Fe₂Sn (space group P3̄m1)
functional: ML-GGA-PBEsol
electrical resistivity at 300 K: 21.7 μΩ cm

Al₅CeP (space group P4/mmm)
functional: ML-PBEsol with spin–orbit coupling
electrical resistivity at 300 K: 22.8 μΩ cm

Sc₃Ga₃N (space group Cmcm)
functional: ML-r²SCAN
electrical resistivity at 300 K: 62 μΩ cm

NiNb₂N₄ (space group C2/m)
functional: ML-r²SCAN
electrical resistivity at 300 K: 68 μΩ cm